Rough figures, taken from calculations and perturbed at random.

This section concerns Vac_B-mediated Ga_B diffusion in zinc blende boron nitride (triply negative), whose top of the highest hop in which the guest moves in approximate DFT-r2SCAN is 0.7 eV.
Turning to Vac_Ga-mediated Mg_Ga diffusion in β-gallium sesquioxide (net charge -4) (remark: The guest and the vacancy have formal charges of one sign, so they may repel, and be kept together only by the definition), the approximate DFT-HSE06 top of the highest hop in which the guest moves amounts to about 1.9 eV.
Approximate DFT-HSE06 top of the highest hop in which the guest moves for Vac_Zn-mediated Ga_Zn diffusion in zinc blende ZnTe (singly negative): 1.99 eV.
The approximate DFT-HSE06 number for the top of the highest hop in which the guest moves of Hf migration by the vacancy mechanism in Ga2O3 (C2/m, β-phase, on Ga's site, paired with a vacancy of Ga, charge -2) (remark: r2SCAN's barrier changed by -0.35 eV from the smaller supercell to the larger, so it may not be converged in the cell's size) is about 2.6 eV.
The top of the highest hop in which the guest moves for Mn migration by the vacancy mechanism in ZrN (Fm-3m, rock-salt, on Zr's site, paired with a vacancy of Zr) (remark: The lowest form has the vacancy as far from the guest as the definition allows, so they may repel, and be kept together only by the definition), according to approximate DFT-r2SCAN, is about 1.64 eV.
The approximate DFT-r2SCAN data give the top of the highest hop in which the guest moves for Al migration by the vacancy mechanism in Ta (Im-3m, bcc, on Ta's site, paired with a vacancy of Ta) as about 1.60 eV.
Method: approximate DFT-HSE06; property: top of the highest hop in which the guest moves; structure: Vac_Ga-mediated Ti_Ga diffusion in zinc blende gallium monoarsenide (doubly negative); value: about 0.7 eV.
Approximate DFT-HSE06 predicts the top of the highest hop in which the guest moves for Vac_Sc-mediated In_Sc diffusion in bixbyite scandium sesquioxide (triply negative) to be about 2.33 eV.
System: Vac_P-mediated N_P diffusion in zinc blende gallium monophosphide (singly negative); functional: approximate DFT-HSE06; top of the highest hop in which the guest moves: 2.31 eV.
In this work, the top of the highest hop in which the guest moves for Vac_Si-mediated P_Si diffusion in 4H-carborundum (doubly negative, unpaired electrons: 1) at the approximate DFT-HSE06 level is about 4.03 eV.
We consider Vac_N-mediated O_N diffusion in β-trisilicon tetranitride (doubly positive) (remark: At the highest saddle the closed shell isn't the lowest electronic state), for which the approximate DFT-r2SCAN top of the highest hop in which the guest moves is about 4.7 eV.
In this work, the top of the highest hop in which the guest moves for Ti migration by the vacancy mechanism in ZnTe (F-43m, zinc-blende, on Zn's site, paired with a vacancy of Zn, charge 0) at the approximate DFT-HSE06 level is 1.26 eV.
